A fitted model's guesses for real and hypothetical materials

| Crystal | Symmetry | Functional | Longitudinal sound speed [km/s] |
|---|---|---|---|
| Ba2AsGaTe6 | Fm-3m | ML-r²SCAN | 3.35 |
| orthorhombic copper nickel telluride (Cu₃Ni₃Te₈) | Pmmm | ML-r²SCAN | 3.73 |
| orthorhombic In-Ga-Al compound In₄GaAl | Cmmm | ML-r²SCAN | 3.01 |
| hexagonal Zr-Ru-Pb compound ZrRuPb | P6̄2m | ML-r²SCAN | 4.40 |
| cubic V-Mn-Co-Zn compound V₂MnCo₃Zn₂ | Pn3̄m | ML-r²SCAN | 5.90 |
| rhombohedral Hf-Mn-Co compound Hf₂Mn₃Co | R3̄m | ML-r²SCAN | 4.69 |
| trigonal MgTa₂Cr₅Pd₃Rh | P312 | ML-r²SCAN | 4.99 |
| monoclinic Pd-Ni-Ga compound PdNiGa₄ | C2/m | ML-r²SCAN | 4.58 |
| cubic gallium tin germanide (GaSnGe) | F4̄3m | ML-r²SCAN | 3.67 |
| monoclinic RbYSiS₄ | P2₁ | ML-r²SCAN | 3.96 |
| cubic trinickel tetrasulfide | Fd3̄m | ML-r²SCAN | 6.00 |
| rhombohedral scandium bismuth antimonide (Sc₅BiSb₄) | R3̄m | ML-r²SCAN+rVV10 | 4.57 |
| triclinic Ag₂AlAsSe₄ | P1 | ML-r²SCAN | 3.04 |
| tetragonal Sr-Au-Ca compound SrAu₄Ca₂ | I4/mmm | ML-r²SCAN | 3.07 |
| LiAgAs4Se6 | P-3m1 | ML-r²SCAN | 3.59 |
| orthorhombic K₅Ir₂Pt₃Cl₁₂F₁₈ | Fddd | ML-r²SCAN | 2.57 |
| Sr2Ga7Cu2Au7 | P4/mnc | ML-r²SCAN | 3.45 |
| monoclinic tantalum niobium sulfide (TaNb₂S₆) | C2/m | ML-r²SCAN+rVV10 | 3.93 |
| tetragonal K₈Zn₉Se₁₂S₃ | I4̄m2 | ML-r²SCAN+rVV10 | 3.95 |
| trigonal TaMn₂Si₂Ir₄Rh₃ | P3̄m1 | ML-r²SCAN | 5.31 |
| monoclinic barium copper germanide (Ba₃Cu₂Ge₄) | C2/m | ML-r²SCAN | 3.99 |
| orthorhombic HfNbSi₅Ge₂ | Cmmm | ML-r²SCAN | 6.54 |
| rhombohedral Ra₂MgTe₃O₁₂ | R3̄m | ML-r²SCAN | 5.11 |
| triclinic erbium lutetium nickel phosphide (ErLuNi₈P₄) | P1̄ | ML-r²SCAN | 5.67 |